{"compound": "amorphous Mo66La26Y8 oxide", "method": "ML-r2SCAN+rVV10", "remark": "a learned potential made the glass", "formation energy per atom [eV per atom]": -2.8}
{"compound": "Y16CoW7O48", "space_group": "P1", "method": "ML-DFT-r2SCAN", "estimated band-gap energy [eV]": 0.7}
{"compound": "Zn3ZrS5(10-10) surface", "space_group": "P31m", "method": "ML-r2SCAN+rVV10", "ionization potential [eV]": 6.1}
{"compound": "Zn7CdAs6P2O28", "space_group": "Pmm2", "method": "ML-DD-RSH-CAM", "estimated band-gap energy [eV]": 6.3}